Machine-learning estimates, not calculations

| compound | method | remark | result |
|---|---|---|---|
| P42/mnm NiF2(110) on F-43m DyNiSb(100) | ML-estimated r2SCAN+rVV10 | - | interface separation energy 1.3 J/m² |
| Pd(001) coating on TiSi₂(111) (C54 type) | ML-estimated r2SCAN+rVV10 | this method has passed no lab check, and failed one on pairs that react | work of interfacial separation per unit area 4.32 J/m² |
| Ti₃AlN(111) (Pm-3m)/SiO₂(101) (P4₁2₁2) | ML-estimated r2SCAN+rVV10 | this method failed a lab check: work of separation | interface separation energy 2.94 J/m² |
| CaSe(100) (Fm-3m)/YCuO₂(11-20) (P6₃/mmc) | ML-estimated r2SCAN+rVV10 | - | interface separation energy 0.97 J/m² |